Properties predicted by machine learning for possibly hypothetical materials.

formula; method; remark; valence offset (film less substrate) [eV]
HfS2(0001) [P-3m1]/Si(111) [Fd-3m] heterointerface; ML-r²SCAN+rVV10 with HSE06 band edges; -; -0.71
FeS2(100) [Pa-3]/Cs2ZrCl6(100) [Fm-3m] heterointerface; ML-r²SCAN+rVV10 with HSE06 band edges; -; 1.31
BaSnO3(100) [Pm-3m]/Dy2O2Te(103) [I4/mmm] heterointerface; ML-r²SCAN+rVV10 with HSE06 band edges; 4f levels left out; -2.82
SiS2(010) [Ibam]/InGaO3(11-20) [P6_3/mmc] heterointerface; ML-r²SCAN+rVV10 with HSE06 band edges; -; -0.29
Pm-3m CsCl(110) on Pm-3m BaSnO3(100); ML-r²SCAN+rVV10 with HSE06 band edges; -; -0.71
NiF2(110) [P4_2/mnm]/KDyS2(10-14) [R-3m] heterointerface; ML-r²SCAN+rVV10 with HSE06 band edges; 4f levels left out; -2.45
AlInAs2(100) [P-4m2] [zincblende (110)]/MoS2(0001) [R3m] heterointerface; ML-r²SCAN+rVV10 with HSE06 band edges; -; 0.33
Si3Ge(112) [P-4m2] [diamond structure (110)]/Ga2O3(01-12) [R-3c] heterointerface; ML-r²SCAN+rVV10 with HSE06 band edges; -; 4.07